Estimates for ideal, clean interfaces

[estimated r2SCAN+rVV10] cubic YRh2(111) on top of hexagonal WSe2(0001) (remark: this method failed a lab check: work of separation): work of separation = 1.43 J/m²
[estimated r2SCAN+rVV10] hexagonal WN(10-10) on top of cubic Cu2O(110) (remark: this method failed a lab check: work of separation): work of separation = 1.4 J/m²